# Learned estimates of DFT results for possibly hypothetical materials

Calculations on the C12H8Br2N4Ni(110) surface (Pnnm) (from the bulk band edges) with ML-r²SCAN yield an IP of 6.05 eV.
Calculations on the C12H8Ag2N4(10-1) surface (C2/c) (from the bulk band edges) with ML-r2SCAN+rVV10 yield an IP of 5.56 eV.
With ML-HSE, we obtain for the (221) surface of Ra4SeS3 (Cmmm) (from the bulk band edges) an IP of 4.77 eV.
With ML-HSE, we obtain for the (110) surface of Ca3Sm2As4 (C2/c) (from the bulk band edges) (remark: 4f levels left out) an IP of 3.35 eV.
With ML-HSE, we obtain for the As2FeNaO7(110) surface (P2_1/c) (from the bulk band edges) an IP of 8.75 eV.
With ML-HSE, we obtain for the GeS12Si3Sr4(100) surface (C2/m) (from the bulk band edges) an IP of 6.36 eV.
Calculations on the MoO4Pr(110) surface (C2/c) (from the bulk band edges) with ML-r2SCAN+U (remark: 4f levels left out) yield an IP of 3.17 eV.
Calculations on the FeO6SbSr2(110) surface (Fm-3m) (from the bulk band edges) with ML-r2SCAN+U yield an IP of 6.61 eV.